A fitted model's guesses for known or invented materials (not calculations)

According to ML-r2SCAN, Mg3Nb2O8 [C2/m] has an ε∞ (r2SCAN) of 3.47. According to ML-r²SCAN+U+rVV10 and HSE06, Rb3Mn2Tl3Cl10 [P-1] has an ε∞ of 3.11. According to ML-r²SCANh, CaGa2Te2O3 [C2221] has an ε∞ of 6.24. According to ML-r2SCAN, Re3Se4F [C2/m] has an ε∞ of 9.0. At the ML-r2SCAN level, Cu2MnSnSeS3 [Cm] shows an ε∞ (r2SCAN) of 9.3. At the ML-r2SCAN level, ZrS6O20 [P-1] shows an ε∞ of 2.55. At the ML-HSE06 level, Ho2Se3 [Fddd] shows an ε∞ of 6.22. At the ML-HSE06 level, Ac2In10TeAs6Se8 [P1] shows an ε∞ of 8.1. According to ML-r²SCAN and PBEsol+U, Mg4MnSe4S [Imm2] has an ε∞ of 4.68. At the ML-HSE06, on the structure from r²SCAN+U level, KO3 [Imm2] shows an ε∞ of 2.22. At the ML-r2SCAN level, Cs4SiSnO6 [P-1] shows an ε∞ of 2.88. According to ML-HSE06, Tl5NpO6 [C2/m] has an ε∞ of 6.04. According to ML-r2SCAN, Ac3Bi2Ga3O12 [Ia-3d] has an ε∞ of 4.59. According to ML-HSE06, Li4Mo3S5 [P-1] has an ε∞ of 8.1. At the ML-r²SCAN+U and HSE06 level, Ca3Fe2TeO9 [P-3m1] shows an ε∞ of 4.23. According to ML-HSE06, CuTa2O6 [C2/m] has an ε∞ of 4.31. According to ML-r2SCAN, olivine-type Ca2SiSe4 has an ε∞ (r2SCAN) of 4.65. At the ML-r2SCAN level, SrGe2P2 [P4_2mc] shows an ε∞ of 10.5. According to ML-r²SCAN and r²SCAN+rVV10, C8H2Br4S2 [C2/c] has an ε∞ of 3.77. At the ML-r²SCANh level, CaSc2(SeO3)4 [P312] shows an ε∞ of 3.20. At the ML-r2SCAN level, Ga3AlSe4 [Cm] shows an ε∞ (r2SCAN) of 6.62. According to ML-HSE06, BaCu18Hg9Bi12S37 [R3] has an ε∞ of 9.3. At the ML-r2SCAN level, Ca8Zr7TiN16 [C2/c] shows an ε∞ (r2SCAN) of 8.6. According to ML-r2SCAN, YSbO4 [P-1] has an ε∞ (r2SCAN) of 3.96.